Estimates from a network trained on simulations for known or invented materials (not first-principles results).

formula & space group & method & remark & result \\
\hline
Ba4 Hf3 S12 Ti1 & P-1 & ML-r²SCAN & - & isotropic average of the lattice thermal conductivity tensor at 300 K without isotopic disorder (phonon Boltzmann equation, r2SCAN meta-GGA) 1.27 W/(m·K) \\
GeSbF & Pbam & ML-HSE06 & - & estimated bandgap energy 0.99 eV \\
Al1 Ga3 Ge2 La1 Sr2 & P-4m2 & ML-PBEsol + spin-orbit coupling & - & room-temperature resistivity 56 micro-ohm cm \\
Ge4 P3 S1 Te3 Y4 & R-3m & ML-HSE06 & - & estimated bandgap energy 0.00 eV \\
C6 Mo5(10-12) & P63/mcm & an ML model of the study of adsorption in HSE06 (starting from r²SCAN's structures) & - & adsorption energy E_ads of OH calculated with the HSE06 hybrid functional -1.21 eV \\
amorphous Zr96Al4 oxide & - & ML-r²SCAN+rVV10 & a learned potential made the glass & elastic modulus 141 GPa \\
Fe2 Ge1 Hf1 & Fm-3m & ML-r²SCAN & - & modulus of rigidity (G) 124 GPa \\
Co1 Ni1(001) & P4/nmm & ML-r²SCAN & - & surface formation energy 2.47 J m-2 \\